Machine-learning estimates, not calculations

With ML-estimated r²SCAN+rVV10, we obtain for W2C(111) (Pbcn)/Ag3AsS4(010) (Pmn21) (remark: this method failed a lab check: work of separation) a work of separation of 2.56 J/m².

With ML-estimated r²SCAN+rVV10, we obtain for the Pt3Sn(111)/Nb2C(0001) interface (remark: this method has passed no lab check, and failed one on pairs that react) a work of separation of 4.78 J/m².

Calculations on ZnAl2Se4(001) (I-4)/BaTiO3(100) (P4mm) with ML-estimated r²SCAN+rVV10 yield a work of separation of 1.41 J/m².

Calculations on the Os(0001)/B-terminated MgB2(10−14) interface with ML-estimated r²SCAN+rVV10 (remark: this method has passed no lab check, and failed one on pairs that react) yield a work of separation of 3.56 J/m².

Calculations on Au(111) (Fm-3m)/ScNi2(110) (Fd-3m) with ML-estimated r²SCAN+rVV10 yield a work of separation of 3.43 J/m².

With ML-estimated r²SCAN+rVV10, we obtain for SrCaGe(001) (Pnma)/Sc2S3(001) (Fddd) a work of separation of 1.06 J/m².

Calculations on GeTe(11-20) (R3m)/BeO(10-10) (P63mc) with ML-estimated r²SCAN+rVV10 yield a work of separation of 0.42 J/m².

Calculations on ZrO2(100) (P42/nmc)/Rh2S3(001) (Pbcn) with ML-estimated r²SCAN+rVV10 yield a work of separation of 0.83 J/m².